| Compound | Method | Remark | Static dielectric constant ε_0 |
|---|---|---|---|
| amorphous Zn–Te–Se (10 at.% Zn, 32 at.% Te and 58 at.% Se) | ML-r²SCAN | a learned potential made the glass | 20.1 |